{"compound": "Zr4CoCuSiGe", "space_group": "Pmn21, #31", "method": "ML-r2SCAN", "formation energy [eV per atom]": -0.6}
{"compound": "Sr3LiTl2Pd3F18", "space_group": "P-1, #2", "method": "ML-r2SCAN", "formation energy [eV per atom]": -2.6}
{"compound": "Ca12Gd3Ag3Pd5Au3", "space_group": "P1, #1", "method": "ML-r2SCAN", "formation energy [eV per atom]": -0.5}
{"compound": "Y3Si3ZrSe8", "space_group": "R-3m, #166", "method": "ML-r2SCAN+rVV10", "formation energy [eV per atom]": -1.3}
{"compound": "CsBa(O2)2", "space_group": "I41/amd", "method": "ML-revTPSS", "formation energy [eV per atom]": -1.4}
{"compound": "AgTlPO3F·H2O", "space_group": "P21/c, #14", "method": "ML-r2SCAN", "formation energy [eV per atom]": -1.6}
{"compound": "Mo2RuB2", "space_group": "P4/mbm, #127", "method": "ML-r2SCAN", "formation energy [eV per atom]": -0.4}
{"compound": "C6H12BrBiO3", "space_group": "P21, #4", "method": "ML-r2SCAN+rVV10", "formation energy [eV per atom]": -0.4}
{"compound": "RhZn3Al4", "space_group": "Pca21, #29", "method": "ML-r2SCAN", "formation energy [eV per atom]": -0.3}
{"compound": "Ba8IrPt3", "space_group": "R-3m, #166", "method": "ML-r2SCAN+rVV10", "formation energy [eV per atom]": -0.6}
{"compound": "HfVAs", "space_group": "Pnma, #62", "method": "ML-r2SCAN", "formation energy [eV per atom]": -0.9}
{"compound": "Ag8InGa7Te8S8", "space_group": "P1", "method": "ML-HSEsol", "formation energy [eV per atom]": -0.5}
{"compound": "Ca6Ga4Bi8Ir3Rh6", "space_group": "P-3m1, #164", "method": "ML-r2SCAN", "formation energy [eV per atom]": -0.5}
{"compound": "HfNiAl4", "space_group": "Cmcm, #63", "method": "ML-r2SCAN", "formation energy [eV per atom]": -0.5}
{"compound": "YIrAs", "space_group": "I41md", "method": "ML-r2SCAN", "formation energy [eV per atom]": -1.1}
{"compound": "Ga6Ge3Bi2Se13", "space_group": "P2, #3", "method": "ML-HSE06", "formation energy [eV per atom]": -0.5}
{"compound": "Pd8GeSe15O40", "space_group": "P1, #1", "method": "ML-HSE06+D3", "formation energy [eV per atom]": -0.7}
{"compound": "La7NBr12", "space_group": "R-3, #148", "method": "ML-r2SCAN+rVV10", "formation energy [eV per atom]": -2.0}
{"compound": "CaRh6Si3Sb", "space_group": "P-6m2, #187", "method": "ML-r2SCAN", "formation energy [eV per atom]": -0.8}
{"compound": "Nb2GeO6", "space_group": "P21/c, #14", "method": "ML-r2SCAN", "formation energy [eV per atom]": -2.5}
{"compound": "Al2HfSe5", "space_group": "Pnma, #62", "method": "ML-r2SCAN+rVV10", "formation energy [eV per atom]": -1.1}
{"compound": "Sr28Al3Zn7NiRh21", "space_group": "Pmm2", "method": "ML-r2SCAN", "formation energy [eV per atom]": -0.4}
{"compound": "C12H5N5O2S6", "space_group": "R-3, #148", "method": "ML-r2SCAN+rVV10", "formation energy [eV per atom]": 0.1}
{"compound": "KBrH2SO3", "space_group": "Pbcm, #57", "method": "ML-r2SCAN", "formation energy [eV per atom]": -1.3}